Estimated by a model fitted to DFT

Nb(110) in contact with LaInO₃(010)
functional: ML-estimated r2SCAN+rVV10
remark: this method failed a lab check: a work of adhesion's change between two substrates
reversible work per unit area to separate the interface into two free surfaces: 3.38 J m-2

orthorhombic BaAg₂(011)/monoclinic TaSb₂(20-1) stack
functional: ML-estimated r2SCAN+rVV10
work per unit area to separate the interface into two free surfaces: 1.3 J m-2

Pnma CuSbS2(100) on P41212 TeO2(100)
functional: ML-estimated r2SCAN+rVV10
work per unit area to separate the interface into two free surfaces: 0.39 J m-2

orthorhombic KO(111)/orthorhombic BaCl₂(001) stack
functional: ML-estimated r2SCAN+rVV10
work per unit area to separate the interface into two free surfaces: 0.62 J m-2

hexagonal NbN(10-11)/orthorhombic Ir₃Si₄(100) stack
functional: ML-estimated r2SCAN+rVV10
work per unit area to separate the interface into two free surfaces: 3.72 J m-2

Sc(0001) in contact with BeAl₂O₄(100)
functional: ML-estimated r2SCAN+rVV10
remark: this method failed a lab check: a work of adhesion's change between two substrates
reversible work per unit area to separate the interface into two free surfaces: 2.63 J m-2

orthorhombic CuSe₂(010)/cubic HgF₂(111) stack
functional: ML-estimated r2SCAN+rVV10
remark: this method failed a lab check: work of separation
work per unit area to separate the interface into two free surfaces: 0.74 J m-2

CoAl(110) on Ta2C(01−12) (anti-CdI2 structure)
functional: ML-estimated r2SCAN+rVV10
remark: this method has passed no lab check, and failed one on pairs that react
reversible work per unit area to separate the interface into two free surfaces: 3.57 J m-2

cubic SrS(100)/cubic AgI(100) stack
functional: ML-estimated r2SCAN+rVV10
work per unit area to separate the interface into two free surfaces: 0.52 J m-2

I4/mcm BaTe2(112) on C2/m HgCdO2(11-1)
functional: ML-estimated r2SCAN+rVV10
work per unit area to separate the interface into two free surfaces: 1.01 J m-2

P42/mnm V8N(100) on P63/mmc Hf2S(0001)
functional: ML-estimated r2SCAN+rVV10
work per unit area to separate the interface into two free surfaces: 4.44 J m-2

cubic K₂PtCl₆(111)/trigonal CaI₂(0001) stack
functional: ML-estimated r2SCAN+rVV10
work per unit area to separate the interface into two free surfaces: 0.16 J m-2

Cu₃Au(111) in contact with TaN-ended Ta₂N(10−11)
functional: ML-estimated r2SCAN+rVV10
remark: this method has passed no lab check, and failed one on pairs that react
reversible work per unit area to separate the interface into two free surfaces: 2.5 J m-2

I222 Ag2BaSnSe4(010) on P-3m1 CaCd2Sb2(0001)
functional: ML-estimated r2SCAN+rVV10
work per unit area to separate the interface into two free surfaces: 0.36 J m-2

R-3m CdCN2(01-12) on F-43m BeS(100)
functional: ML-estimated r2SCAN+rVV10
work per unit area to separate the interface into two free surfaces: 1.13 J m-2

tetragonal V₃S(100)/cubic ZrW₂(110) stack
functional: ML-estimated r2SCAN+rVV10
work per unit area to separate the interface into two free surfaces: 4.58 J m-2